Rough figures, taken from calculations and perturbed at random.

The approximate HSE06 pair binding energy for neutral pair from neutral constituents (energy cost of separating the pair) for Nb on Mo's site next to a vacancy of Mo in 2H-MoS2 (P63/mmc) is 0.03 eV.
The approximate HSE06 migration barrier for 3D diffusion for diffusion of interstitial Ti in Si (No. 227, diamond-cubic, q = 0, unpaired electrons: 2) is about 2.5 eV.
For vacancy-mediated Cu diffusion on the Zn sublattice in ZnO (No. 186, wurtzite, q = -2, unpaired electrons: 1), the energy of the highest saddle point for an impurity jump at the approximate HSE06 level of theory is about 1.15 eV.
Based on approximate r2SCAN, the migration barrier for 3D diffusion for diffusion of interstitial Cl in BN (No. 216, zinc-blende, q = -1) (remark: The final single points moved r2SCAN's barrier by +0.13 eV, so it depends on the k-points, or on which electronic state a run finds; At the highest saddle the closed shell isn't the lowest electronic state; If the spin changes on the way, to 2 unpaired electrons, the barrier in r2SCAN in the smaller cell could be as low as 2.69 eV) is estimated at about 2.72 eV.
At the approximate r²SCAN+rVV10 with HSE06 band edges level, the n-type SBH for Mo(110) on CdF2(110) (fluorite structure) is 0.4 eV.
According to approximate HSE06 + SOC, the conduction band offset (Hg0.6875Zn0.3125S0.4375Se0.5625 relative to Hg0.1875Cd0.8125S0.875Se0.125) for the Hg0.1875Cd0.8125S0.875Se0.125/Hg0.6875Zn0.3125S0.4375Se0.5625 interface grown on InP(001) equals about -0.4 eV.
The predicted (+/0) charge transition level above the VBM for the Be-S pair (BeSi–SC) in 4H-SiC, using approximate HSE06, is 0.11 eV.
Next is the C-doped Mo Σ13(510) GB (C_i at site 1 + C_Mo at the tight site), where approximate HSE06 (Ansatz, on a learned potential's structure, mesh ang: 24) puts the per-defect segregation energy at -1.47 eV.
[approximate r2SCAN] The impurity-vacancy binding energy (positive for attraction) for vacancy-mediated Cr diffusion on the Ta sublattice in Ta (No. 229, bcc) is about 0.23 eV.
